trigonal Zn₂Hf₄CSe (No. 164) was studied in ML-DFT (r2SCAN), where its resistivity times mean free path along best axis equals 13.2 ×10⁻¹⁶ Ω m².